These calculated values have been blurred a little, so none is exact.

For the ε(+/0) − Ev of a zirconium-on-hafnium substitution neighboring a niobium-on-hafnium substitution (Zr_Hf–Nb_Hf) in m-HfO2, approximate PBE0 yields about 4.32 eV.
The approximate r2SCAN+rVV10 with HSE06 band edges data give the VBO (film relative to the substrate) for orthorhombic SrCaSi(100)/A-Nd2O3(0001) (remark: 4f levels left out) as about 3.69 eV.
Density functional theory with approximate r²SCAN puts the ε(3+/2+) − Ev for Si on Y's site next to a vacancy of O in cubic Y2O3 (Ia-3) at about 2.96 eV.
If you need the activation energy for diffusion for tantalum-vacancy-assisted migration of tantalum-site nickel in bcc Ta (No. 229), approximate r²SCAN gives about 4.6 eV.
Going by approximate r2SCAN (VASP, relaxed, k points: 6), the bulk-to-site segregation energy for the Ga-doped a-Zr0.50Si0.50/Si contact (sample 1, dopant on Si site 1 in plane 4, with 4 Si neighbors) should be -0.52 eV.
With exchange and correlation described by approximate r²SCAN, the segregation energy from bulk Si0.25Ge0.75 for phosphorus replacing germanium or silicon at the interface between the Ge layer and the Si0.25Ge0.75(001) substrate (1.59×10¹⁴ per cm²) (remark: the alloy is an ordered stand-in) is -0.14 eV.
Note that the approximate r²SCAN change in the band discontinuities ΔEv and ΔEc (In0.25Ga0.75N minus GaN) for the Sc-for-Ga or Sc-for-In substitution at the heterointerface of In0.25Ga0.75N on (0001)-oriented GaN (0.95×10¹⁴ per cm²) (remark: a nearly equal site gives another shift) is about 0.03 eV.
With the approximate r2SCAN+rVV10 with HSE06 band edges functional, the CBO (film relative to the substrate) for monoclinic TaON(100)/trigonal CaZn2As2(0001) works out to about -1.52 eV.
